Output of a DFT surrogate for possibly hypothetical materials (not first-principles results).

| Compound | Space group | Theory | Birefringence at 589 nm |
|---|---|---|---|
| rhombohedral TiBi₂CuO₆ | R3 | ML-r2SCAN shifted to the HSE06 gap | 0.169 |